Estimates for ideal, clean interfaces

Calculations on Hf3Te2(001) [I4/mmm] covered by PaN(100) [Fm-3m] with estimated r2SCAN+rVV10 yield a work of separation of 1.25 J/m².
With estimated r2SCAN+rVV10, we obtain for Cmcm NbB(001) on P41212 TeO2(101) (remark: this method failed a lab check: work of separation) a work of separation of 2.53 J/m².
Calculations on InGaSb2(001) [P-4m2] [zincblende (100)] covered by Ag2SiS3(001) [P21/c] with estimated r2SCAN+rVV10 yield a work of separation of 1.1 J/m².
Calculations on P-3m1 MgBe2N2(0001) on P3121 BaZnO2(0001) with estimated r2SCAN+rVV10 yield a work of separation of 0.76 J/m².
With estimated r2SCAN+rVV10, we obtain for ScB2(10-11) [P6/mmm] covered by Bi(01-12) [R-3m] a work of separation of 1.64 J/m².
Calculations on P63/mmc Zr(0001) on P63/mmc Pt2B(0001) with estimated r2SCAN+rVV10 yield a work of separation of 4.92 J/m².
With estimated r2SCAN+rVV10, we obtain for OsP2(010) [Pnnm] covered by CuSe2(010) [Pnnm] (remark: this method failed a lab check: work of separation) a work of separation of 1.65 J/m².
Calculations on P-3m1 HfSe2(0001) on I4/mcm TlInSe2(110) with estimated r2SCAN+rVV10 yield a work of separation of 0.24 J/m².
Calculations on Ba2PCl(0001) [R-3m] covered by Y2BiO2(101) [I4/mmm] with estimated r2SCAN+rVV10 (remark: this method failed a lab check: work of separation) yield a work of separation of 0.45 J/m².
With estimated r2SCAN+rVV10, we obtain for Mo2GaC(10-12) [P63/mmc] covered by WC(10-10) [P-6m2] a work of separation of 3.95 J/m².
With estimated r2SCAN+rVV10, we obtain for SrHCl(001) [P4/nmm] covered by TiC(100) [Fm-3m] (remark: this method failed a lab check: work of separation) a work of separation of 0.28 J/m².
Calculations on Ni3B(001) [Pnma] covered by MoP2(010) [Cmc21] with estimated r2SCAN+rVV10 yield a work of separation of 4.23 J/m².
With estimated r2SCAN+rVV10, we obtain for FePt(101) [P4/mmm] covered by YSi2(10-11) [P6/mmm] a work of separation of 2.99 J/m².
With estimated r2SCAN+rVV10, we obtain for Ta2O5(110) [C2/c] covered by Ti(10-11) [P63/mmc] (remark: this method failed a lab check: work of separation) a work of separation of 3.05 J/m².
With estimated r2SCAN+rVV10, we obtain for SnNb2O6(100) [C2/c] covered by FeP2(001) [Pnnm] a work of separation of 1.18 J/m².
With estimated r2SCAN+rVV10, we obtain for the ReO3(110)/Sr(001) interface (remark: this method has passed no lab check, and failed one on pairs that react) a work of separation of 2.24 J/m².